Calculated results with some random noise added

approximate HSE06 predicts that diffusion of the B_Al-V_Al complex in wurtzite aluminum nitride (P6_3mc) (-3 charge state) has an Em in the (0 0 1) plane of 1.98 eV.